Output of a DFT surrogate for known or invented materials (not calculations):

ML-r²SCAN + spin-orbit coupling run on LaI2Br (C2/m) finished: valence-band spin splitting Δv = 0.00 meV
ML-r²SCAN+U shifted to the HSE06 gap run on Fe2(PO4)(OH) (Pnnm) finished: birefringence (λ = 589 nm) = 0.030
ML-r²SCAN run on TaFe3Ir4Sb4 (tantalum iron iridium antimonide) (P-43m) finished: C44 = 54.6 GPa
ML-r²SCAN run on LaSc4Mg5 (P4/mmm) finished: interconnect figure of merit ρλ = 19.6 ×10⁻¹⁶ Ω m²